Surrogate-model predictions for real and hypothetical materials:

Q: What does ML-r2SCAN meta-GGA give for FeCoCuGe2 in I41/amd?
A: The reflectance (650 nm) is 52.2 %.

Task: estimate the ML-r2SCAN meta-GGA result for Mg2Al in Pnma (remark: probably metallic, and in good metals electrons carry most of the heat).
Answer: minimum lattice thermal conductivity 0.97 W/(m K)

Task: estimate the ML-r2SCAN meta-GGA result for Sr5Tl3 in I4/mcm, No. 140.
Answer: states at Fermi level 0.70 per eV per atom

Task: estimate the ML-r2SCAN meta-GGA result for SrPtGeO6 in P312, No. 149.
Answer: vibrational free energy (200 K) 55.6 meV/atom